A fitted model's guesses for materials that may not exist (not simulated directly)

monoclinic MgSrOS (Cc, #9) / ML-r²SCAN shifted to the HSE06 gap / refractive index for 589 nm light polarised parallel to the c-axis 1.97
orthorhombic MgSrBaSe3 (Pnma, #62) / ML-r²SCAN+rVV10 shifted to the HSE06 gap / refractive index for 589 nm light polarised parallel to the c-axis 2.34
orthorhombic FeAgF4 (Cmmm, #65) / ML-r²SCAN shifted to the HSE06 gap / refractive index for 589 nm light polarised parallel to the c-axis 1.72
orthorhombic MnBaOS (Cmc21, #36) / ML-r²SCAN shifted to the HSE06 gap / refractive index for 589 nm light polarised parallel to the c-axis 2.16